Estimates for ideal, clean interfaces

| Compound | Theory | Remark | Work of separation W_sep [J/m2] |
|---|---|---|---|
| LiCl(110) (rock salt type) covered by Zn(0001) | ML-predicted r2SCAN+rVV10 | this method failed a lab check: a work of adhesion's change between two substrates | 0.33 |